A fitted model's guesses.

At the ML-r²SCAN level, Li on an AlN(10-10) substrate shows an interface energy of 1.34 J/m².
At the ML-r²SCAN level, Sc3RuC4 on a SiGe(001) substrate shows an interface energy of 0.14 J/m².
According to ML-r²SCAN, V3Sn on AlGaSb2(110) has an interface energy of 0.91 J/m².
According to ML-r²SCAN, LaCu2 on an AlGaAs2(110) substrate has an interface energy of -0.97 J/m².
According to ML-r²SCAN, YGa on a BP(110) substrate has an interface energy of 0.27 J/m².
According to ML-r²SCAN, Li on a BeTe(001) substrate has an interface energy of -2.67 J/m².
At the ML-r²SCAN level, Ta5B6 on a Si(001) substrate, with interfacial Pt shows an interface energy of 1.27 J/m².
At the ML-r²SCAN level, V2Ga5 on a CdTe(001) substrate shows an interface energy of 1.04 J/m².
At the ML-r²SCAN level, VZn3 on BeTe(001) shows an interface energy of 0.88 J/m².
At the ML-r²SCAN level, HfGa3 on AlGaN2(10-10) shows an interface energy of 1.09 J/m².
At the ML-r²SCAN level, TiGe2 on an AlN(000-1) substrate shows an interface energy of 2.03 J/m².
At the ML-r²SCAN level, PdPb2 on a GaN(10-10) substrate shows an interface energy of 1.57 J/m².
At the ML-r²SCAN level, LaCu2 on a BeTe(110) substrate shows an interface energy of -1.10 J/m².
At the ML-r²SCAN level, HfZn2 on Si(001), with segregated H shows an interface energy of 0.51 J/m².
According to ML-r²SCAN, Zr5Si3 on a CdS(0001) substrate has an interface energy of -0.82 J/m².
At the ML-r²SCAN level, VNi2 on an InGaP2(001) substrate shows an interface energy of 0.21 J/m².
According to ML-r²SCAN, Cr3Si on an AlGaN2(10-10) substrate has an interface energy of 2.70 J/m².
At the ML-r²SCAN level, HfGe2 on a CdSe(000-1) substrate shows an interface energy of -0.47 J/m².
At the ML-r²SCAN level, Rh2P on a 6H-SiC(0001) substrate shows an interface energy of 1.47 J/m².
At the ML-r²SCAN level, Y2Au on AlGaAs2(001) shows an interface energy of -1.20 J/m².
According to ML-r²SCAN, Nb3Rh on a Ge(001) substrate has an interface energy of 0.52 J/m².
At the ML-r²SCAN level, Hf2Pd on 6H-SiC(0001) shows an interface energy of 1.21 J/m².
At the ML-r²SCAN level, TaSi2 on a Ga2AsP(001) substrate shows an interface energy of 1.55 J/m².
According to ML-r²SCAN, Hf3Ge2 on a Si(110) substrate, with interfacial F has an interface energy of -0.50 J/m².